Machine-learning estimates, not calculations

| Formula | Symmetry | System | Functional | Result |
|---|---|---|---|---|
| corundum (alumina) | - | Cl_i–Be_Al pair | estimated HSE06 hybrid DFT | binding energy (positive if they attract) (Be_Al(+1) + Cl_i(+2) → Be_Al–Cl_i(+3)) 1.02 eV |
| HfO2 | Pca21 | interstitial Be next to interstitial O | ML-predicted HSE06 hybrid DFT | binding energy (positive if they attract) (Fermi level at mid-gap) 1.31 eV |